Neither calculated nor measured, every value below is a machine-learned model's estimate of what the named method would find. Some random noise has been added.

What does estimated DFT-r2SCAN give for the relaxed separation work (lower of the values for leaving the impurity on the film or on the substrate) of MoN(0001) covered first with Cl at a dose of 1.1e15 cm^-2 and then with In(101) (remark: not checked against measurements)? 0.7 J/m2.
Here the work of separation for Mo(110) on AlPO4(10-12) with 11.9 atoms of N per square nanometre trapped beneath the film (remark: this method failed a lab check: a work of adhesion's change between two substrates) is given by estimated r2SCAN+rVV10 as 0.8 J/m2.
Question: For the Co(0001)-on-TiO2-ended SrTiO3(001) interface carrying 2/3 ML of B (remark: this method failed a lab check: a work of adhesion's change between two substrates), what is the relaxed interfacial work of separation in estimated r2SCAN+rVV10? Answer: 2.2 J/m2.
Turning to Se on O's site next to interstitial B in cubic Y2O3 (Ia-3), the estimated DFT-HSE06 binding energy (positive if they attract) (between neutral defects) amounts to -0.2 eV.
